ML-DD-RSH-CAM gives the I_{S} defect in strontium trisulfide [Aea2] (remark: further charges may be stable) a (0/-1) thermodynamic transition level above the valence band edge of 0.93 eV.
ML-r²SCAN with HSE06 band edges predicts that the H_{i} defect in half-Heusler DyPdBi (remark: further charges may be stable; 4f levels left out) has a (0/-1) thermodynamic transition level above the valence band edge of 0.00 eV.
ML-r²SCAN with HSE06 band edges predicts that the C_{N} defect in K3Y3Hf6P8N4 [Amm2] (remark: further charges may be stable) has a (0/-1) thermodynamic transition level above the valence band edge of 0.10 eV.
ML-hybrid DFT (HSE06) gives the V_{Se} defect in CdGe5Te3P12Se5 [P2_1/m] (remark: further charges may be stable) a (0/-1) thermodynamic transition level above the valence band edge of 0.79 eV.
ML-hybrid DFT (HSE06) gives the F_{S} defect in Ge2As2S7 [P-1] (remark: further charges may be stable) a (0/-1) thermodynamic transition level above the valence band edge of 1.80 eV.
ML-r²SCAN with HSE06 band edges gives Ag vacancy in Ag2CdGeSeS3 [Cm] (remark: further charges may be stable) a (0/-1) thermodynamic transition level above the valence band edge of 0.07 eV.
ML-r²SCAN+rVV10 with HSE06 band edges gives the As_{Se} defect in ordered Mg0.5Zn0.5Se [Cm] (remark: further charges may be stable) a (0/-1) thermodynamic transition level above the valence band edge of 1.09 eV.
ML-hybrid DFT (HSE06) predicts that C on Sb's site in Ge2SiSb3 [C2/m] (remark: further charges may be stable) has a (0/-1) thermodynamic transition level above the valence band edge of 0.03 eV.
ML-r²SCAN+rVV10 with HSE06 band edges predicts that the N_{O} defect in Bi2S6O21 [P-1] (remark: further charges may be stable) has a (0/-1) thermodynamic transition level above the valence band edge of 1.98 eV.
ML-hybrid DFT (HSE06) predicts that the Sb_{Te} defect in ordered AgGa0.5Al0.5Te2 [I-4] (remark: further charges may be stable) has a (0/-1) thermodynamic transition level above the valence band edge of 0.47 eV.
ML-r²SCAN with HSE06 band edges predicts that the Se_{Ga} defect in ordered AgGaSe0.5S1.5 [C2] (remark: further charges may be stable) has a (0/-1) thermodynamic transition level above the valence band edge of 1.10 eV.
ML-r²SCAN with HSE06 band edges gives the Li_{Zn} defect in Li2Zn3F8 [C2/m] (remark: further charges may be stable) a (0/-1) thermodynamic transition level above the valence band edge of 2.10 eV.